Crystal & Space group & System & Functional & Remark & Result \\
\hline
Ga1 Mo3 Na2 O13 Zr1 & P-1 & - & ML-HSE06 hybrid DFT & - & predicted VBM–CBM gap 1.2 eV \\
Ag1 Cs1 Se2 Zn1 & Cmme & Zn_{i} diffusion, ion charge: 1, path: the easiest & ML-r²SCAN on a learned potential's paths & - & migration energy 0.4 eV \\
Cu1 Ge1 La3 S7 & P63 & - & ML-r2SCAN meta-GGA & without LO-TO splitting & highest phonon wavenumber at q = 0 (without LO–TO splitting) 416 cm^-1 \\
CHNaN2 & P212121 & - & ML-r²SCAN+rVV10 & - & modulus of elasticity in shear 12 GPa \\
LaScO3/CaSnO3 heterojunction, pseudomorphic on LSAT(001) & - & - & an ML model of a dielectric-dependent hybrid+SOC & this method failed a lab check & valence band discontinuity ΔEv (positive if higher in LaScO3) 1.0 eV \\
Co1 Rh2 Se2(010) surface & Ibam & - & ML-RPBE & - & RPBE ΔE_ads(*H) 0.1 eV \\
Ag3 As1 S4 & I-42m & - & ML-r2SCAN meta-GGA & - & modulus of elasticity in shear 12 GPa \\
TlO(O3) & Pmn21 & - & ML-HSE06 hybrid DFT & - & predicted VBM–CBM gap 1.8 eV \\
Mn2 Nb1 S6 & R3m & - & ML-r²SCAN+U & - & bulk modulus B0 31 GPa \\
Ge1 P4 Sn1 Zn2(100) surface & I-4 & - & an ML model of the study of adsorption in HSE06 (starting from r²SCAN's structures) & - & S adsorption energy (HSE06) -1.2 eV \\
interface between W (110) and YVO4 (100) & - & - & ML-r²SCAN+rVV10 with HSE06 band edges & - & Ec − EF at the interface 0.4 eV \\
ordered Ba0.2Sr0.8O & R3m & - & ML-r2SCAN meta-GGA & - & isotropic average of the lattice thermal conductivity tensor at 300 K without isotopic disorder (phonon Boltzmann equation, r2SCAN meta-GGA) 4 W m⁻¹ K⁻¹ \\